formula	symmetry	system	theory	remark	result
hexagonal CaBeOSe (10-10) surface	P63mc, #186	-	ML-DFT-r2SCAN	-	ionization potential (IP) 5.3 eV
amorphous Ta51Si39La10 oxide	-	-	ML-DFT-r2SCAN	a learned potential made the glass	energy of formation -3.0 eV per atom
trigonal SnS2(0001) on a tetragonal LuPO4(110) substrate	-	-	ML-r2SCAN+rVV10 with HSE06 band edges	-	valence band offset (SnS2 relative to LuPO4) 1.7 eV
orthorhombic Hf2CuAl3	Ama2, #40	-	ML-DFT-r2SCAN	-	E_f -0.5 eV per atom
Fe4Rh3Pt2	C2/m	(11-2) surface	ML-DFT-r2SCAN	-	workfunction 4.9 eV
trigonal AlBiP	P3m1, #156	-	ML-DFT-r2SCAN	without LO-TO splitting	maximum zone-center phonon frequency (no LO-TO splitting) 426 cm⁻¹
amorphous Al47Se36Y17 oxide	-	-	ML-DFT-r2SCAN	a learned potential made the glass	energy of formation -2.6 eV per atom
amorphous 83HfO2-17PbO (mol%)	-	-	ML-r2SCAN with HSE06's shift	a learned potential made the glass; this method failed a lab check	predicted Tauc optical gap 4.2 eV